Estimates from a network trained on simulations (not first-principles results).

Calculations on C9H11ScO2Se (P2_1) with ML-r2SCAN+rVV10 yield a bulk modulus B of 13 GPa. With ML-r²SCAN, we obtain for Y12MgFe6 (Im-3) an unscreened plasma frequency of 1.6 eV. Calculations on K2PbCdBr6 (R-3) with ML-r2SCAN+U+rVV10 yield an average electron effective mass of 0.5 m₀. Calculations on P42/mnm IrO2(100) on Cmcm Hf3AlN(001) with ML-r2SCAN+rVV10 (remark: this method failed a lab check) yield a work of separation (WoS) of 6.0 J m-2. With ML-r²SCAN, we obtain for Ga8SiGeTe4S4 (C2/m) (remark: without LO-TO splitting) a maximum zone-center phonon frequency (no LO-TO splitting) of 424 1/cm. With ML-r2SCAN+rVV10, we obtain for rhombohedral LiCoO2(0001) covered by rhombohedral Ba2NF(0001) (remark: this method failed a lab check) a work of separation (WoS) of 1.0 J m-2. With ML-r2SCAN+rVV10 with HSE06 band edges, we obtain for monolayer MoSi2N4 on Bi(01-12) (remark: this method failed a lab check) a Schottky barrier height for electrons of 0.4 eV. Calculations on a-SiO2 covered by W3Ta with ML-r²SCAN (remark: a learned potential made the glass; this method failed a lab check) yield a metal gate effective work function of 4.1 eV. Calculations on K2PdSb2 (Cmcm) with ML-r2SCAN+rVV10 yield a m_h* of 1.1 m₀. Calculations on Cs2ZrTe2Se (C2/m) with ML-r²SCAN yield a lattice contribution to the thermal conductivity at 300 K (directional average, single isotope per element, r2SCAN + BTE) of 0.32 W/m·K. Calculations on the monoclinic ZnV2O6(001)/monoclinic SrBi2O4(100) heterointerface with ML-r2SCAN+rVV10 with HSE06 band edges yield a valence band lineup (ZnV2O6 measured from SrBi2O4) of -0.9 eV. With ML-r2SCAN with HSE06 band edges, we obtain for Li(Sb) in In4Sb2O9 (P4/ncc) (growth conditions giving the lowest defect formation energy) (remark: further charges may be stable) a formation energy (E_F = E_g/2) of 2.2 eV. With ML-r²SCAN, we obtain for the (30-31) surface of Pt7Si (P-6m2) a work function φ of 5.5 eV. Calculations on a (100) slab of Al2TeS2 (I4_1md) (from the bulk band edges) with ML-HSE yield a valence band maximum below the vacuum level of 6.1 eV. Calculations on AgMg(110) on B-ended TiB2(0001) (aluminium diboride structure) with ML-r2SCAN+rVV10 (remark: this method failed a lab check) yield an interfacial cleavage energy of 3.3 J m-2. With ML-r²SCAN, we obtain for v(Ta)⁰ in Cu3TaSe3S (R3m) (μ_Ta at the Ta-rich limit) a formation energy of 5.7 eV. Calculations on Ba2AgReO6 (Fm-3m) (at 300 K) with ML-r²SCAN yield a lattice thermal conductivity κ_l in the absence of isotopic disorder of 1.5 W/m·K. With ML-r2SCAN, quasi-harmonic to first order, we obtain for Al4GeC4 (P63mc) a r2SCAN-calculated average linear thermal expansivity at T = 300 K of 5 10⁻⁶/K. Calculations on silicon vacancy hopping in Zr2GeSi3 (C222_1) (path: the easiest) with ML-r2SCAN on a learned potential's paths yield a diffusion barrier of 0.5 eV. With ML-r²SCAN, we obtain for Sr3Ga2HfO8 (P-3m1) a G of 56 GPa. Calculations on a (001) slab of Os3Ga2Ge3 (P-4n2) (from the bulk band edges) with ML-r²SCAN yield a valence band maximum below the vacuum level of 4.4 eV. Calculations on PbVO3 (Imma) with ML-r2SCAN+U yield a m_h* of 6 m₀. With ML-HSE, we obtain for SrYAgF6 (P-31c) an ε_inf of 2.1. Calculations on a (100) slab of Cu2GaAlBr4 (I-4) with ML-r2SCAN+rVV10 yield a specific surface energy of 0.2 J m-2.